Surrogate-model predictions

compound & theory & remark & work of separation [J/m²] \\
\hline
NaBr(100)/ZnAl$_{2}$Te$_{4}$(100) interface & ML-r²SCAN+rVV10 & - & 0.2 \\
Sn(100) on Zr-ended ZrB2(0001) (aluminium diboride structure) & ML-r²SCAN+rVV10 & this method has passed no lab check, and failed one on pairs that react & 3.3 \\
ZnSe(110)/P$_{2}$O$_{5}$(100) interface & ML-r²SCAN+rVV10 & - & 0.2 \\
P63/mmc Cr2AlC(10-10) on Fm-3m Ar(100) & ML-r²SCAN+rVV10 & this method failed a lab check: work of separation & 0.2 \\